Estimates for ideal, clean interfaces

According to ML-predicted r2SCAN+rVV10, tetragonal WSi2(001) on an orthorhombic SrNbO3(010) substrate has an ideal work of separation (W_sep) of 2.2 J m-2. At the ML-predicted r2SCAN+rVV10 level, cubic LaSn3(110) on an orthorhombic CaTiO3(001) substrate (remark: this method failed a lab check: work of separation) shows an ideal work of separation (W_sep) of 1.1 J m-2. At the ML-predicted r2SCAN+rVV10 level, P42/mmc PtS(001) on P42/mnm MnF2(100) shows an ideal work of separation (W_sep) of 0.5 J m-2. At the ML-predicted r2SCAN+rVV10 level, L12 NbIr3(100) on a hexagonal Cd(0001) substrate shows an ideal work of separation (W_sep) of 3.2 J m-2.